Surrogate-model predictions

Q: What does surrogate DFT-HSE06 give for a sulfur atom occupying an oxygen lattice site complexed with interstitial chromium in α-quartz SiO₂ in P3₂21?
A: The complex binding energy for neutral defects (> 0 is attractive) is 0.48 eV.

Task: estimate the surrogate DFT-HSE06 result for a nitrogen atom occupying an oxygen lattice site complexed with interstitial potassium in wurtzite BeO.
Answer: complex binding energy for N(O)[−1] + Kᵢ[−1] → (N(O)-Kᵢ)[−2] (> 0 is attractive) -0.05 eV